{"compound": "Au2PdH2", "space_group": "I4/mmm", "method": "ML-r2SCAN", "resistivity ρ at 300 K [micro-ohm cm]": 7}